tantalum pentoxide (111)–calcium(111) interface
functional: ML-r2SCAN+rVV10
remark: this method failed a lab check
work of separation: 2.02 J m-2

dinickel silicide (210)–scandium trialuminide (111) interface
functional: ML-r2SCAN+rVV10
remark: this method failed a lab check
work of separation: 3.11 J m-2

lead tungstate (101)–aluminum(001) interface
functional: ML-r2SCAN+rVV10
remark: this method failed a lab check
work of separation: 0.55 J m-2

rutile-structured germanium dioxide (100)–silver(111) interface
functional: ML-r2SCAN+rVV10
remark: this method failed a lab check
work of separation: 0.59 J m-2

iridium oxide (110)–Pt3Sn(111) interface
functional: ML-r2SCAN+rVV10
remark: this method failed a lab check
work of separation: 2.08 J m-2

Au(001) on Ta-ended Ta2AlC(0001) (211 MAX structure)
functional: ML-r2SCAN+rVV10
remark: this method failed a lab check
work of separation: 4.37 J m-2

Ta-terminated ditantalum boride (001)–nickel(001) interface
functional: ML-r2SCAN+rVV10
remark: this method failed a lab check
work of separation: 5.60 J m-2

W(110) on Mo2N(001) (anti-anatase structure)
functional: ML-r2SCAN+rVV10
remark: this method failed a lab check
work of separation: 4.53 J m-2